Estimated by a model fitted to DFT

Crystal	Theory	Remark	Result
P42/mnm RuO2(110) on Pnma PbCl2(100)	ML-estimated r2SCAN+rVV10	this method failed a lab check: work of separation	ideal work of separation (W_sep) 0.89 J m⁻²
Pt3Ge (101) (I4/mcm)/Ru2B3 (10-12) (P63/mmc) interface	ML-estimated r2SCAN+rVV10	-	ideal work of separation (W_sep) 3.87 J m⁻²
Sr(001) on HfSiO4(101) (zircon structure)	ML-estimated r2SCAN+rVV10	this method failed a lab check: a work of adhesion's change between two substrates	separation work 1.43 J m⁻²
Ti2AlC (0001) (P63/mmc)/Ba4Ta2O9 (0001) (P63/m) interface	ML-estimated r2SCAN+rVV10	this method failed a lab check: work of separation	ideal work of separation (W_sep) 0.48 J m⁻²
Sr2ZnN2 (001) (I4/mmm)/BaI2 (100) (Pnma) interface	ML-estimated r2SCAN+rVV10	-	ideal work of separation (W_sep) 0.33 J m⁻²
Ir2P (111) (Fm-3m)/Co (10-11) (P63/mmc) interface	ML-estimated r2SCAN+rVV10	-	ideal work of separation (W_sep) 3.52 J m⁻²
Au (111) (Fm-3m)/RbHoO2 (0001) (R-3m) interface	ML-estimated r2SCAN+rVV10	this method failed a lab check: work of separation	ideal work of separation (W_sep) 0.51 J m⁻²
Fm-3m Rh(111) on Pm-3m HoHg(111)	ML-estimated r2SCAN+rVV10	-	ideal work of separation (W_sep) 3.84 J m⁻²
Cmcm ZrGe2(021) on P63/m Nb3S4(10-10)	ML-estimated r2SCAN+rVV10	-	ideal work of separation (W_sep) 1.7 J m⁻²
GeS (001) (Pnma)/CaIn2P2 (0001) (P63/mmc) interface	ML-estimated r2SCAN+rVV10	-	ideal work of separation (W_sep) 0.89 J m⁻²
Nb2Se (001) (C2/m)/ScPt (110) (Pm-3m) interface	ML-estimated r2SCAN+rVV10	-	ideal work of separation (W_sep) 1.62 J m⁻²
R-3m Bi(0001) on Im-3m Fe(100)	ML-estimated r2SCAN+rVV10	-	ideal work of separation (W_sep) 1.75 J m⁻²
CrB (010) (Cmcm)/Ti3O (10-10) (P-31c) interface	ML-estimated r2SCAN+rVV10	-	ideal work of separation (W_sep) 4.21 J m⁻²
InF3 (01-12) (R-3c)/Ba3SiO5 (110) (I4/mcm) interface	ML-estimated r2SCAN+rVV10	-	ideal work of separation (W_sep) 2.14 J m⁻²
Al (111)/NaTaO3 (010)	ML-estimated r2SCAN+rVV10	this method failed a lab check: a work of adhesion's change between two substrates	separation work 0.73 J m⁻²
Ni (001)/V-terminated SrVO3 (001)	ML-estimated r2SCAN+rVV10	this method has passed no lab check, and failed one on pairs that react	separation work 2.25 J m⁻²
Fm-3m Ca(110) on I4/mcm Co2B(101)	ML-estimated r2SCAN+rVV10	-	ideal work of separation (W_sep) 2.75 J m⁻²
AlB2 (0001) (P6/mmm)/YPt2 (110) (Fd-3m) interface	ML-estimated r2SCAN+rVV10	-	ideal work of separation (W_sep) 3.85 J m⁻²
SiTe2 (0001) (P-3m1)/Zr2Se (010) (Pnnm) interface	ML-estimated r2SCAN+rVV10	-	ideal work of separation (W_sep) 2.47 J m⁻²
Bi2Sn2O7 (110) (Fd-3m)/GeTe (11-20) (R3m) interface	ML-estimated r2SCAN+rVV10	-	ideal work of separation (W_sep) 0.51 J m⁻²
RbLaO2 (10-14) (R-3m)/CaMg2As2 (0001) (P-3m1) interface	ML-estimated r2SCAN+rVV10	-	ideal work of separation (W_sep) 0.86 J m⁻²
Al (001)/CaCO3 (10−14)	ML-estimated r2SCAN+rVV10	this method failed a lab check: a work of adhesion's change between two substrates	separation work 0.53 J m⁻²
TiAl (101)/LiF (110)	ML-estimated r2SCAN+rVV10	this method failed a lab check: a work of adhesion's change between two substrates	separation work 0.72 J m⁻²
Nb (110)/B-terminated TaB2 (0001)	ML-estimated r2SCAN+rVV10	this method has passed no lab check, and failed one on pairs that react	separation work 5.81 J m⁻²
Na(110) on SnO2(100) (rutile structure)	ML-estimated r2SCAN+rVV10	this method failed a lab check: a work of adhesion's change between two substrates	separation work 1.56 J m⁻²
La2O2Te (101) (I4/mmm)/SrZn2P2 (0001) (P-3m1) interface	ML-estimated r2SCAN+rVV10	-	ideal work of separation (W_sep) 0.79 J m⁻²
TiAl3 (112) (I4/mmm)/Gd2BiO2 (001) (I4/mmm) interface	ML-estimated r2SCAN+rVV10	-	ideal work of separation (W_sep) 2.01 J m⁻²
Pd2Ge (10-10) (P-62m)/ZrGe2 (010) (Cmcm) interface	ML-estimated r2SCAN+rVV10	-	ideal work of separation (W_sep) 2.86 J m⁻²
P63mc Ru7B3(10-10) on Cmce Ga(001)	ML-estimated r2SCAN+rVV10	-	ideal work of separation (W_sep) 3.6 J m⁻²
BiNbO4 (010) (Pnna)/NiPS3 (001) (C2/m) interface	ML-estimated r2SCAN+rVV10	-	ideal work of separation (W_sep) 0.33 J m⁻²
TiAl3 (001) (I4/mmm)/K2Pt (111) (Fm-3m) interface	ML-estimated r2SCAN+rVV10	this method failed a lab check: work of separation	ideal work of separation (W_sep) 0.59 J m⁻²
Ta5N6 (0001) (P63/mcm)/Nb5N6 (0001) (P63/mcm) interface	ML-estimated r2SCAN+rVV10	-	ideal work of separation (W_sep) 5.48 J m⁻²